* CNSc₂(101̄4) surface (space group #166): an ML model of the study of adsorption in HSE06 (starting from r2SCAN's structures) HSE06 ΔE_ads(N) -1.42 eV
* Ba2Ni9B6 (space group R-3c), (01-12) surface: ML-r2SCAN meta-GGA E_ads(F) from r2SCAN -2.29 eV
* lithium magnesium aluminum silicide (Li₅MgAlSi) (space group #160), (011̄1) face: ML-RPBE RPBE adsorption energy of CO -0.72 eV
* La-Rh-Bi compound La₅Rh₂Bi (space group #140), (1 1 2) face: ML-RPBE RPBE-calculated hydrogen adsorption energy ΔE_H* -0.69 eV
* Y3Al7 (space group C2/m), (010) surface: ML-RPBE RPBE-calculated hydrogen adsorption energy ΔE_H* -0.46 eV
* HfPt4Ga2 (space group P42/mnm), (211) surface: ML-RPBE RPBE-calculated oxygen adsorption energy ΔE_O* -0.54 eV
* ordered GaSb₀.₅As₀.₅(1 0 2) surface (space group #122): an ML model of the study of adsorption in HSE06 (starting from r2SCAN's structures) HSE06 adsorption energy of OH 0.34 eV
* Ti5Al7 (space group C2/m), (100) surface: ML-r2SCAN meta-GGA r2SCAN-calculated adsorption energy E_ads for H₂O -0.76 eV
* chromium gallium carbide (Cr₅Ga₂C₃) (space group #166), (0001) face: an ML model of the study of adsorption in HSE06+D4 (starting from r2SCAN+rVV10's structures) H adsorption energy (HSE06+D4) -1.10 eV
* Pt-In-Sc compound Pt₄In₃Sc (space group #139), (1 1 4) face: ML-RPBE RPBE-calculated hydrogen adsorption energy ΔE_H* -0.20 eV
* calcium iridium oxide (CaIrO₄) (space group #4), (1 1 1̄) face: ML-r2SCAN meta-GGA r2SCAN-calculated adsorption energy E_ads for OOH 3.56 eV
* GeLi₂P₂Zn(1 0 3) surface (space group #99): an ML model of the study of adsorption in HSE06+D4 (starting from r2SCAN+rVV10's structures) HSE06-D4 adsorption energy of CO -0.56 eV
* lithium sulfide (Li₅S₈) (space group #216), (3 3 1) face: ML-RPBE RPBE-calculated hydrogen adsorption energy ΔE_H* -0.28 eV
* ruthenium beryllium silicide (RuBe₄Si) (space group #216), (1 1 0) face: ML-RPBE RPBE-calculated oxygen adsorption energy ΔE_O* -1.58 eV
* hafnium titanium silicide (Hf₂TiSi₃) (space group #164), (022̄1) face: an ML model of the study of adsorption in HSE06+D4 (starting from r2SCAN's structures) F adsorption energy (HSE06+D4) -1.80 eV
* CuSb (space group P6/mmm), (0001) surface: ML-r2SCAN meta-GGA E_ads(O) from r2SCAN 1.28 eV
* zirconium oxide (ZrO₂) (space group #136), (1 1 0) face: ML-RPBE RPBE-calculated nitrogen adsorption energy ΔE_N* 2.50 eV
* CuGe (space group Pnma), (102) surface: ML-RPBE RPBE-calculated hydrogen adsorption energy ΔE_H* 0.14 eV
* strontium ruthenium oxide (SrRu₂O₆) (space group #162), (101̄1) face: ML-r2SCAN meta-GGA E_ads(H) from r2SCAN -0.92 eV
* Ti2WZn (space group Fm-3m), (111) surface: ML-r2SCAN meta-GGA r2SCAN-calculated adsorption energy E_ads for H₂O -0.93 eV
* L21 Fe₂GaTi(1 0 0) surface: ML-r2SCAN meta-GGA E_ads(F) from r2SCAN -1.94 eV
* scandium titanium boride (ScTi₈B₁₈) (space group #191), (0001) face: ML-RPBE RPBE-calculated hydrogen adsorption energy ΔE_H* -1.04 eV
* Y2Cu2O5 (space group P42/m), (111) surface: an ML model of the study of adsorption in HSE06 (starting from r2SCAN's structures) HSE06 adsorption energy of CO -0.95 eV
* Hf-Cu-Zn compound HfCuZn₂ (space group #63), (1 3 0) face: an ML model of the study of adsorption in HSE06 (starting from r2SCAN's structures) HSE06 ΔE_ads(C) 1.69 eV
* lanthanum manganese germanide (LaMnGe₂) (space group #11), (1 0 1̄) face: ML-RPBE RPBE-calculated hydrogen adsorption energy ΔE_H* -0.01 eV
* LiCa3Ni8O16 (space group P1), (120) surface: ML-RPBE RPBE-calculated nitrogen adsorption energy ΔE_N* 1.50 eV
* ZrSc4ZnN2 (space group P2/m), (10-1) surface: an ML model of the study of adsorption in HSE06 (starting from r2SCAN's structures) HSE06 adsorption energy of CO -3.03 eV
* lithium ytterbium antimonide (LiYbSb) (space group #194), (101̄2) face: ML-RPBE RPBE-calculated hydrogen adsorption energy ΔE_H* -0.63 eV
* GdWN3 (space group Pna21), (110) surface: an ML model of the study of adsorption in HSE06 (starting from r2SCAN+rVV10's structures) HSE06 ΔE_ads(H) -0.71 eV
* ZnGa3Sb4 (space group I-42m), (101) surface: ML-RPBE RPBE-calculated oxygen adsorption energy ΔE_O* 0.39 eV
* hafnium molybdenum nitride (HfMoN) (space group #129), (0 0 1) face: an ML model of the study of adsorption in HSE06 (starting from r2SCAN's structures) HSE06 adsorption energy of CO -0.64 eV
* Cs2Au (space group P63/mmc), (10-10) surface: ML-RPBE RPBE-calculated hydrogen adsorption energy ΔE_H* 0.02 eV